Properties predicted by machine learning for possibly hypothetical materials (not first-principles results).

When ZrSi on ZnO(0001) is calculated with ML-DFT-r2SCAN, the specific interface energy γ_i is -2.32 J/m^2.
We ran ML-DFT-r2SCAN on a V/H-terminated diamond (110) stack and found that its specific interface energy γ_i is 1.71 J/m^2.
When a ScPd/ZnO (0001̄) stack is calculated with ML-DFT-r2SCAN, the specific interface energy γ_i is -3.93 J/m^2.
We ran ML-DFT-r2SCAN on a PdPb₂/β-Ga₂O₃ (001) stack and found that its specific interface energy γ_i is 1.31 J/m^2.
We ran ML-DFT-r2SCAN on a HfSi/AlN (101̄0) stack and found that its specific interface energy γ_i is 2.28 J/m^2.
We ran ML-DFT-r2SCAN on a NbH₂/3C-SiC (110) stack and found that its specific interface energy γ_i is 1.87 J/m^2.
When a Ti₃Pt₅/ZnTe (110) stack is calculated with ML-DFT-r2SCAN, the specific interface energy γ_i is 1.04 J/m^2.
We ran ML-DFT-r2SCAN on a Fe/GaSb (110) stack and found that its specific interface energy γ_i is 3.36 J/m^2.
When a TaPd₃/InP (100) stack is calculated with ML-DFT-r2SCAN, the specific interface energy γ_i is 0.40 J/m^2.
We ran ML-DFT-r2SCAN on a Gd₃Si₅/AlGaN₂ (0001̄) stack and found that its specific interface energy γ_i is 0.43 J/m^2.
We ran ML-DFT-r2SCAN on a TiSi₂/AlN (0001̄) stack and found that its specific interface energy γ_i is 2.20 J/m^2.
When a Zr/F-terminated diamond (110) stack is calculated with ML-DFT-r2SCAN, the specific interface energy γ_i is -4.26 J/m^2.
We ran ML-DFT-r2SCAN on ScNi on InAlAs2(110) and found that its specific interface energy γ_i is -0.46 J/m^2.
We ran ML-DFT-r2SCAN on a Co/InP (110) stack and found that its specific interface energy γ_i is 1.36 J/m^2.
When an IrSi/N-terminated diamond (111) stack is calculated with ML-DFT-r2SCAN, the specific interface energy γ_i is 4.96 J/m^2.
We ran ML-DFT-r2SCAN on K on GaP(110) and found that its specific interface energy γ_i is 0.10 J/m^2.
When a ZrRuSi/CdS (101̄0) stack is calculated with ML-DFT-r2SCAN, the specific interface energy γ_i is 0.10 J/m^2.
We ran ML-DFT-r2SCAN on a CaAg/InGaAs₂ (001) stack and found that its specific interface energy γ_i is -1.28 J/m^2.
We ran ML-DFT-r2SCAN on a TaNi₂/ZnO (101̄0) stack and found that its specific interface energy γ_i is 0.79 J/m^2.
We ran ML-DFT-r2SCAN on a Ni₅Ga₃/F-terminated diamond (100) stack and found that its specific interface energy γ_i is -2.65 J/m^2.
When a Fe/InAlP₂ (001) stack is calculated with ML-DFT-r2SCAN, the specific interface energy γ_i is 2.96 J/m^2.
We ran ML-DFT-r2SCAN on Sc5Si3 on ZnTe(110) and found that its specific interface energy γ_i is -0.06 J/m^2.
When a NbNi₃/Si (110) stack is calculated with ML-DFT-r2SCAN, the specific interface energy γ_i is -0.03 J/m^2.
When ZrC on Ge(001) is calculated with ML-DFT-r2SCAN, the specific interface energy γ_i is 0.68 J/m^2.
We ran ML-DFT-r2SCAN on a TaRh₃/InGaP₂ (001) stack and found that its specific interface energy γ_i is 0.14 J/m^2.
We ran ML-DFT-r2SCAN on a Nb₃Ga/SiGe (100) stack and found that its specific interface energy γ_i is 0.41 J/m^2.
When an InP₃/AlGaAs₂ (110) stack is calculated with ML-DFT-r2SCAN, the specific interface energy γ_i is 0.75 J/m^2.
We ran ML-DFT-r2SCAN on an Y₅Si₃/4H-SiC (0001̄) stack and found that its specific interface energy γ_i is 1.53 J/m^2.
We ran ML-DFT-r2SCAN on a ZrH/6H-SiC (0001) stack and found that its specific interface energy γ_i is 1.15 J/m^2.
We ran ML-DFT-r2SCAN on PdSn3 on c-BN(110) and found that its specific interface energy γ_i is 3.48 J/m^2.
We ran ML-DFT-r2SCAN on an YAs/ZnO (0001̄) stack and found that its specific interface energy γ_i is -1.83 J/m^2.
When a CrP₂/Ga₂AsSb (001) stack is calculated with ML-DFT-r2SCAN, the specific interface energy γ_i is 1.25 J/m^2.